Task: estimate the ML-r2SCAN result for trigonal Rh₈Mg (P3̄1m).
Answer: lowest bulk plasmon energy 10 eV

Q: What does ML-r2SCAN give for monoclinic NiY₂F₈ (C2/m)?
A: The spin-wave bandwidth is 2.3 meV.

Task: estimate the ML-r2SCAN+rVV10 result for tetragonal FrBr₂ (I4/mmm).
Answer: c-axis hole mass mh,c 0.5 m_0

Q: What does ML-r2SCAN+rVV10 shifted to the HSE06 gap give for rhombohedral LaKS₂ (R3̄m)?
A: The lowest photon energy with direct absorption coefficient α_dir ≥ 10 μm⁻¹ is 3.9 eV.